Surrogate-model predictions

Compound & Method & Remark & Work of interfacial separation [J/m²] \\
\hline
Zr$_2$Se(110) (Pnnm) on a HoTl(110) (Pm-3m) substrate & estimated r2SCAN+rVV10 & - & 2.29 \\
nickel germanide (101) (Pnma) on a CuAu$_3$(110) (Pm-3m) substrate & estimated r2SCAN+rVV10 & - & 2.54 \\
Pnma Ru2Si(001) on Pm-3n Cr3Si(100) & estimated r2SCAN+rVV10 & - & 4.42 \\
zirconium dihydride (101) (I4/mmm) on a krypton difluoride (112) (I4/mmm) substrate & estimated r2SCAN+rVV10 & this method failed a lab check: work of separation & 5.58 \\
Ag$_3$PSe$_4$(010) (Pmn2$_1$) on a Ca$_4$P$_2$O(101) (I4/mmm) substrate & estimated r2SCAN+rVV10 & - & 1.07 \\
Nb$_2$Se$_3$(10-1) (P2$_1$/m) on a TmAu(100) (Pm-3m) substrate & estimated r2SCAN+rVV10 & - & 2.05 \\
palladium(111) (Fm-3m) on a zirconium ditelluride (0001) (P-3m1) substrate & estimated r2SCAN+rVV10 & - & 1.37 \\
TaRu(101) (P4/mmm) on a Zr$_3$AlN(021) (Cmcm) substrate & estimated r2SCAN+rVV10 & - & 4.15 \\